Machine-learning estimates, not calculations

According to ML-HSE06, the Cd_Al-Li_Al complex in alpha-Al2O3 (space group R-3c) has a neutral complex dissociation energy of 0.78 eV.